| Crystal | Space group | System | Theory | Remark | Result |
|---|---|---|---|---|---|
| CdAl2SiAs4 | I-4 | neutral V_{Cd} defect, Cd-rich conditions | ML-r2SCAN | - | ΔEf 2.82 eV |
| Sc7CeV7O29(CO3) | Cm | - | ML-HSE06 | - | estimated E_gap 2.88 eV |
| Y14ZnCuPd4 intermetallic | Cccm | - | ML-r2SCAN | - | plasma frequency 1.56 eV |
| amorphous Al52Ti24B24 oxide | - | - | ML-r2SCAN | a learned potential made the glass | static relative permittivity 10.2 |
| In5Ga2Hf4 intermetallic | C2/m | - | ML-r2SCAN | - | plasma frequency 3.06 eV |
| amorphous Al59Si41 oxynitride with 20% N | - | - | ML-HSE06 | a learned potential made the glass | estimated electronic gap counting tail states 4.52 eV |
| barium titanium selenide BaTiSe2 | R-3m | neutral V_{Ti} defect, Ti-rich conditions | ML-r2SCAN+rVV10 | - | ΔEf 0.36 eV |
| Zr7TaBN3 | P-6 | - | ML-r2SCAN | - | rigidity modulus 91 GPa |
| BiInO3/SrHfO3, (001) orientation, at the in-plane lattice constant of SrTiO3 | - | - | an ML model of a dielectric-dependent hybrid + SOC | this method failed a lab check | hole barrier from BiInO3 into SrHfO3 1.25 eV |
| TiRu(110)/ScVO4(101) interface | - | - | ML-r2SCAN+rVV10 with HSE06 band edges | this method failed a lab check | n-type Schottky barrier 0.29 eV |
| amorphous In0.8Ta0.2O1.7/GaN | - | - | ML-r2SCAN with hybrid band edges | a learned potential made the glass; this method failed a lab check | electron barrier height -0.87 eV |
| TiTe2/single-layer SnO contact | - | - | ML-r2SCAN+rVV10 | - | Wad (unrelaxed) 0.22 J m-2 |
| K3Cl2Br | P4/mmm | - | ML-r2SCAN | - | me* 0.43 mₑ |
| (201)-oriented Zn26InH6Pd7 surface | C2/m | - | ML-r2SCAN+rVV10 | - | surface energy 1.12 J m-2 |
| zinc oxide ZnO | Fm-3m | H_{i} defect | an ML model of the study of a defect (r2SCAN, against HSE06's band edges) | further charges may be stable | E_f(defect) at EF = (EV + EC)/2 for the most favorable chemical potentials 0.83 eV |
| MgB5O7Cl3 | Cmc21 | - | ML-r2SCAN | - | hole effective mass 4.9 mₑ |